These calculated values have been blurred a little, so none is exact

approximate hybrid DFT (HSE06) run on alpha-quartz silica, magnesium–potassium defect pair (Mg_Si–K_i) finished: binding energy (positive if they attract) (Fermi level at mid-gap) = 2.66 eV
approximate hybrid DFT (HSE06) run on theta-alumina, silicon–vacancy defect pair (Si_Al–v_O) (remark: Si_Al–v_O(+3) has rearranged away from the named sites) finished: binding energy (positive if they attract) (Fermi level at the valence band's top) = -1.09 eV
approximate hybrid DFT (HSE06) run on rutile titanium dioxide, niobium–vacancy defect pair (Nb_Ti–v_Ti) (remark: sensitive to the host's soft mode; the host may rearrange around Nb_Ti–v_Ti(+1); the host may rearrange around v_Ti(0)) finished: binding energy (positive if they attract) (Nb_Ti(+1) + v_Ti(0) → Nb_Ti–v_Ti(+1)) = 0.52 eV
approximate hybrid DFT (HSE06) run on HfSiO4 [I41/amd], N on O's site next to Si on Hf's site finished: binding energy (positive if they attract) (Fermi level at mid-gap) = 0.89 eV